Predictions of a model fitted to DFT for known or invented materials (not simulated directly).

ML-HSE run on Ba2BiNbO6 (space group Fm-3m) finished: high-frequency dielectric constant = 5.02
ML-HSE run on SnCO3 (space group Pnma) finished: high-frequency dielectric constant = 3.61
ML-r²SCAN run on BaGdO3 (space group #146) finished: high-frequency dielectric constant = 4.21
ML-HSE run on Zn4CrP8C16O6 (space group #109) finished: high-frequency dielectric constant = 4.29